Estimates, from a fitted model

For each compound: ML-estimated point of fusion [K]; ML-estimated Hill shear modulus [GPa]; ML-estimated bulk modulus B [GPa]; ML-estimated formation enthalpy [eV/atom]
Rh3S2Sr2, 1587 41 90 -1.10
CoGePt, 1227 57 210 -0.31
Ir2Sn, 1741 80 240 -0.13
LiK2, 377 1.6 4.9 0.01
F3OP, 300 8 11 -2.68
Co5Sb3, 1340 61 130 -0.12
F7LiSc2, 1229 40 69 -4.04
Rb2RuCl6, 742 7.0 15 -1.51
AgGeNi [P63/mmc], 1007 40 120 -0.12
AlCo5Sb2, 1396 66 150 -0.22
Cl3I18K6LaTc3, 741 5.8 13 -1.06
NiO3Si, 1771 79 140 -2.38
Ga9Ru8Sm26, 1111 26 63 -0.50
HI2Rb, 454 4.8 10 -0.95
Ba2Rb, 691 2.9 5.8 0.00
BaIn2, 1182 22 33 -0.50
CuO3Ru, 1338 62 200 -0.99
Ba3N6O21Tm2, 967 15 40 -1.49
As6Cd3Na10P6Sn5, 946 20 36 -0.41
Bi2Ho3SSe [C2/m], 1698 28 61 -1.52
Se3Tl2, 645 9 22 -0.23
Na2Sr3Si6O16, 1573 42 75 -3.19
Na2Sb3, 708 10 21 -0.28
Cu3OPSe3 [Cm], 990 22 55 -0.46